Machine-learning estimates, not calculations

{"compound": "HfO2", "space_group": "P21/c", "system": "In migration by the interstitial mechanism, monoclinic, charge +1", "method": "estimated HSE06", "long-range migration barrier [eV]": 2.22}